Estimates, from a fitted model

For each compound: ML-estimated Debye temperature [kelvins]; ML-estimated bulk modulus [GPa]
V2Ni3S8 (Pbam): 311 42.3
La3Bi4Ni3: 202 74
NiGeSb2: 264 87
Ba2H6Ru0.09Sb0.91: 229 23.6
Zn2Ni3P: 350 153
Os0.47Ru0.53: 500 367
Y2S12As7: 243 30.0
Hf5Al2N3: 395 189